Machine-learning estimates, not calculations

formula; method; remark; work of separation [J/m²]
Ir(001) coating on scheelite-structured BaWO₄(001); ML-r²SCAN+rVV10; this method failed a lab check: a work of adhesion's change between two substrates; 1.07